AuTaO4 (Cmc21), neutral Ta vacancy, Ta-rich; ML-r2SCAN; ΔM_net: 1.41 Bohr magnetons
BaSn2P2 (P42mc), neutral P vacancy, P-rich; ML-r2SCAN; ΔM_net: 0.99 Bohr magnetons